CsGa₂SbTe₂ (R-3, rhombohedral), at 300 K by ML-r2SCAN+rVV10 → kL (no isotope scattering) 1.38 W/(m·K)
BeAl₂S₄ (I-4, tetragonal), temperature: 300 by ML-r2SCAN+rVV10 → r2SCAN-BTE orientationally averaged lattice thermal conductivity at 300 K in the isotopically pure limit 26.2 W/(m·K)